ML estimates for materials that may not exist (not calculations).

Crystal, Space group, Functional, Predicted lowest direct bandgap [eV]
SrGe7N10, No. 7, ML-PBE0, 4.3
barium metatantalate (BaTa2O6), No. 51, ML-GW (G₀W₀@r²SCAN), 4.9